Estimates, from a fitted model

For each compound: ML-estimated band gap [electron volts]; ML-estimated Debye characteristic temperature [kelvins]; ML-estimated highest optical mode frequency [cm⁻¹]; ML-estimated thermal conductivity [W/(m K)]
CsFeSe2: 0.99 159 283 1.9
Tl₂I₆S: 1.66 102 268 0.51
La(BiS2)3: 0.95 218 294 0.64
Sn₂As₂Se₅: 1.05 206 230 0.9
Dy₀.₇₅Nd₀.₂₅BrO (P4/nmm, #129): 5.00 241 534 2.2
Na₁.₉₈K₀.₀₂PdO₃ (sodium potassium palladium oxide): 1.49 437 563 4.7
Cs₄Rb₆Sn₃W₂Br₃₀: 1.86 111 242 0.32
NaSc(TiO3)2: 3.53 621 811 2.8
CoBi₀.₉₄La₀.₀₆PO₅: 3.37 378 1098 2.1
Na₃In₃Ge₇S₂₀: 2.83 240 442 1.3
SnH₅CI₂.₆Br₀.₄N₂: 1.66 146 2856 1.1
SbS: 1.29 202 302 1.4
Tl₄FeAsSe₅: 0.97 130 261 0.39
Cu₁.₉₂O₀.₇₈N₀.₁₂Br₀.₁₈: 2.08 222 729 1.6
Ce2Mn2O4PbTe2: 1.23 242 476 1.8
La₃.₄Nd₀.₆Ga₂O₉ (lanthanum neodymium gallium oxide): 4.97 397 717 2.4